Machine-learning estimates, not calculations

Compound & Symmetry & Case & Functional & Result \\
\hline
SiC & F-43m & sulfur migration by the vacancy mechanism, 3C, on Si's site, paired with a vacancy of Si, charge +2 & ML-r2SCAN & migration barrier 6.28 eV \\
Si3N4 & - & diffusing Pd interstitials carrying total charge +1, β-phase & ML-estimated r2SCAN & migration enthalpy 0.26 eV \\
GaAs & F-43m & Hf in interstitial configuration in charge state +1, zinc-blende & surrogate r2SCAN & hopping barrier for long-range diffusion 1.93 eV \\
rock-salt MgO & - & mobile interstitial P with charge +5 & ML-estimated r2SCAN & rate-limiting migration barrier 3.27 eV \\
TaC & Fm-3m & vacancy-mediated zirconium diffusion, rock-salt, on Ta's site, paired with a vacancy of Ta & surrogate r2SCAN & migration barrier 4.93 eV \\
GeO2 & P42/mnm & interstitial As with charge +1, rutile & surrogate HSE06 & hopping barrier for long-range diffusion 0.89 eV \\
Al2O3 & - & Co_int [+1], θ-phase & estimated HSE06 & diffusion barrier 0.27 eV \\
rhombohedral LaAlO3 & - & N_int in charge state -3 & ML-predicted r2SCAN & diffusion barrier 1.7 eV \\